Estimates, from a fitted model

# ML-estimated bulk modulus K [GPa]; ML-estimated thermal conductivity [W/(m K)]
BaSe0.72S0.28 = 43 3.42
ErSi6As12Ru8 = 150 3.33
LuAl2VMoO10 = 110 2.81
Mn3Ni2O8 = 170 5.3
Ba3Lu6Sn2PbSe17 = 46 0.57
Sr2Mo = 20 10.0
DySiPt3 = 170 10.4
Mg0.1613Ni0.0537Fe0.762O = 160 4.73
F = 4.0 2.33
Ni0.99Ir0.01 = 190 149
HfCs4Se4 = 15 0.51
K3Bi5S9 = 33 0.88
GdFe4As12 = 120 3.26
Bi4Gd2O11 = 110 2.01
Li2Tb3Rh = 40 15.9
AlSi0.02Pt0.98 = 200 18.7